Surrogate-model predictions

* cubic Ir (110) on a tetragonal Na₂HgO₂ (110) substrate: ML-predicted r²SCAN+rVV10 (remark: this method failed a lab check: work of separation) work of separation 2.1 J/m2